Machine-learning estimates, not calculations

* crystalline InGaZnO4, with Ga and Zn ordered in rows, B substituting for In in the first coordination shell of the Al_Zn substitutional defect: ML-HSE06 binding energy when E_F lies at the conduction band's bottom 0.13 eV